Neural-network predictions for possibly hypothetical materials (not calculations):

SrLa2Bi9 (space group P4/mmm) was studied in ML-HSE06, where its predicted band gap with spin-orbit coupling equals 0.00 eV.